# Values estimated by a neural network

| compound | theory | remark | V_t shift [V] |
|---|---|---|---|
| a-SiO2/a-HfO2 interface with C–Mg oxide interlayer (cation ratio 75:25) | ML-DFT-r2SCAN | a learned potential made the glass; this method failed a lab check; the HfO2 is largely crystalline | -0.54 |